Estimated by a model fitted to DFT

Calculations on the monoclinic MoO2 (10-1)/CrB-type NiB (010) interface with ML-estimated r2SCAN+rVV10 yield an ideal work of separation of 1.04 J/m^2.
Calculations on the CsCl-type PrMg (100)/hexagonal Zn (0001) interface with ML-estimated r2SCAN+rVV10 yield an ideal work of separation of 2.09 J/m^2.
With ML-estimated r2SCAN+rVV10, we obtain for the P-Ti3AlC (111)/trigonal Co2AlSi2 (0001) interface an ideal work of separation of 3.9 J/m^2.
With ML-estimated r2SCAN+rVV10, we obtain for the hexagonal Pd2Ge (11-21)/chalcopyrite AgAlTe2 (110) interface (remark: this method failed a lab check: work of separation) an ideal work of separation of 1.11 J/m^2.
Calculations on the antifluorite Na2Te (111)/rhombohedral B6As (0001) interface with ML-estimated r2SCAN+rVV10 yield an ideal work of separation of 0.72 J/m^2.
Calculations on the B2 LiTl (110)/C15 PrPt2 (110) interface with ML-estimated r2SCAN+rVV10 yield an ideal work of separation of 2.14 J/m^2.
With ML-estimated r2SCAN+rVV10, we obtain for Pm-3m TiRe(100) on Fm-3m YH2(111) an ideal work of separation of 3.08 J/m^2.
Calculations on the B2 TmTl (110)/cubic RuSi (110) interface with ML-estimated r2SCAN+rVV10 (remark: this method failed a lab check: work of separation) yield an ideal work of separation of 2.95 J/m^2.
With ML-estimated r2SCAN+rVV10, we obtain for Ir(111) on MoB(110) (α-MoB structure) (remark: this method has passed no lab check, and failed one on pairs that react) an ideal work of separation of 4.57 J/m^2.
With ML-estimated r2SCAN+rVV10, we obtain for the B2 PrCd (110)/B2 TmTl (110) interface an ideal work of separation of 2.05 J/m^2.
Calculations on the tetragonal TiAl (110)/tetragonal InGaP2 (100) [zincblende (110)] interface with ML-estimated r2SCAN+rVV10 (remark: this method failed a lab check: work of separation) yield an ideal work of separation of 2.05 J/m^2.
With ML-estimated r2SCAN+rVV10, we obtain for the rhombohedral PdCoO2 (01-15)/hexagonal WC (10-10) interface an ideal work of separation of 3.17 J/m^2.
Calculations on the pyrochlore Bi2Ir2O7 (111)/zircon-type YVO4 (100) interface with ML-estimated r2SCAN+rVV10 (remark: this method failed a lab check: work of separation) yield an ideal work of separation of 1.46 J/m^2.
With ML-estimated r2SCAN+rVV10, we obtain for I4/mcm Mo5Ge3(100) on P42/mnm MoO2(100) an ideal work of separation of 1.69 J/m^2.
Calculations on I4/mmm MoSi2(001) on C2/c LuNbO4(010) with ML-estimated r2SCAN+rVV10 (remark: this method failed a lab check: work of separation) yield an ideal work of separation of 1.11 J/m^2.
With ML-estimated r2SCAN+rVV10, we obtain for the Cu3Au-type NbIr3 (110)/face-centered cubic Al (111) interface an ideal work of separation of 5.33 J/m^2.
Calculations on the orthorhombic PtGe2 (010)/tetragonal SnF4 (001) interface with ML-estimated r2SCAN+rVV10 (remark: this method failed a lab check: work of separation) yield an ideal work of separation of 0.34 J/m^2.
Calculations on the wolframite-type InNbO4 (110)/cubic ZnS (110) interface with ML-estimated r2SCAN+rVV10 yield an ideal work of separation of 1.15 J/m^2.
Calculations on the hexagonal Ti (0001)/cubic LaP (100) interface with ML-estimated r2SCAN+rVV10 (remark: this method failed a lab check: work of separation) yield an ideal work of separation of 2.43 J/m^2.
With ML-estimated r2SCAN+rVV10, we obtain for the tetragonal NbAs (001)/cubic ScSe (100) interface an ideal work of separation of 2.27 J/m^2.
With ML-estimated r2SCAN+rVV10, we obtain for Ga2O3 (100) (β-gallia structure) with a La (111) overlayer (remark: this method failed a lab check: a work of adhesion's change between two substrates) an ideal work of separation of 1.53 J/m^2.
Calculations on P6/mmm LaGa2(0001) on P63mc AlN(11-20) with ML-estimated r2SCAN+rVV10 (remark: this method failed a lab check: work of separation) yield an ideal work of separation of 1.99 J/m^2.
Calculations on the tetragonal InGaAs2 (001) [zincblende (100)]/triclinic Nb2Se9 (001) interface with ML-estimated r2SCAN+rVV10 yield an ideal work of separation of 0.65 J/m^2.
With ML-estimated r2SCAN+rVV10, we obtain for the hexagonal Nb3S4 (10-10)/antifluorite Ir2P (111) interface an ideal work of separation of 2.05 J/m^2.